crystal  functional  remark  formation energy [eV/atom]
glassy yttrium silicon titanium oxide (Si/(Y+Si+Ti) = 0.36, Ti/(Y+Si+Ti) = 0.27)  ML-r2SCAN meta-GGA  a learned potential made the glass  -3.30
glassy Se-Si-Te-Ge (24 at.% Si, 14 at.% Te and 8 at.% Ge, balance Se)  ML-r²SCAN+D3  a learned potential made the glass  -0.26
glassy Se-Te-As (24 at.% Te and 23 at.% As, balance Se)  ML-r²SCAN+D3  a learned potential made the glass  0.04
glassy SiAlON (20.5 at.% Si, 16.1 at.% Al, 59.5 at.% O and 3.8 at.% N)  ML-r2SCAN meta-GGA  a learned potential made the glass  -2.84